crystal; space group; theory; rms Fermi velocity [×10⁵ m/s]
tetragonal AuTa2Pd9; P4/mmm, no. 123; ML-DFT-r2SCAN; 5.11
Sr3Sc5Nb2As7; Fm-3m; ML-DFT-r2SCAN; 2.58
tetragonal AcNiGe; P4/nmm, no. 129; ML-DFT-r2SCAN; 3.63
tetragonal LaZrIrGe2; I-4m2, no. 119; ML-DFT-r2SCAN; 3.36
monoclinic Fe2TaSr3; P21/m, no. 11; ML-r2SCAN+rVV10; 2.26
trigonal Sc8Sb3PS3; P-3, no. 147; ML-DFT-r2SCAN; 2.77
tetragonal Ta3Zn4CrIr8; P4/mmm, no. 123; ML-DFT-r2SCAN; 3.96
monoclinic Sc6Bi2Sb3Te; C2/m, no. 12; ML-r2SCAN+rVV10; 6.10
tetragonal Zr5Sc4SnSN4; P-4, no. 81; ML-DFT-r2SCAN; 3.10
BaCu2Sn; Pmmn; ML-DFT-r2SCAN; 5.57
NbSbS2; P63mc; ML-r2SCAN+rVV10; 7.63
Sc5AsSe4; Immm; ML-DFT-r2SCAN; 6.05
rhombohedral CeAu3Al7; R-3c, no. 167; ML-DFT-r2SCAN; 4.83
tetragonal BiRhNiO; P4/nmm, no. 129; ML-DFT-r2SCAN; 3.77
Zr2AgIn5; Cmcm; ML-DFT-r2SCAN; 4.84
cubic LaAg13; Fm-3c, no. 226; ML-DFT-r2SCAN; 6.60
tetragonal Ti15TaO32; P-4m2, no. 115; ML-r2SCAN+U; 2.64
orthorhombic VAl4; Imma, no. 74; ML-DFT-r2SCAN; 3.34
monoclinic CuInTe; C2/m, no. 12; ML-r2SCAN+rVV10; 4.97
orthorhombic YSc3Ag2Se3S; Immm, no. 71; ML-DFT-r2SCAN; 4.31
hexagonal NiPd3; P63/mmc, no. 194; ML-DFT-r2SCAN; 3.62
rhombohedral Ba4Mg3In2Cu9Ag; R3m, no. 160; ML-DFT-r2SCAN; 4.16
orthorhombic Zn3NiCu2; Cmmm, no. 65; ML-DFT-r2SCAN; 9.2
Au4Ag2Sb; P21/m; ML-DFT-r2SCAN; 8.3
Sr4MgAg4Ge6Au; Pm; ML-DFT-r2SCAN; 5.71
TiMn2CuAgS6; P1; ML-DFT-r2SCAN; 1.76
monoclinic (Te2)Bi2F7; C2/m, no. 12; ML-r2SCAN+rVV10; 5.12
CaLa3Co8P8; P4/mmm; ML-DFT-r2SCAN; 3.77
Fe3GeSb; R-3m; ML-DFT-r2SCAN; 3.18
orthorhombic YNi6Zn6; Immm, no. 71; ML-DFT-r2SCAN; 3.96
tetragonal Sc2Ta2Ag; I4/mmm, no. 139; ML-DFT-r2SCAN; 3.50
monoclinic SrPd3O2; C2/m, no. 12; ML-DFT-r2SCAN; 2.79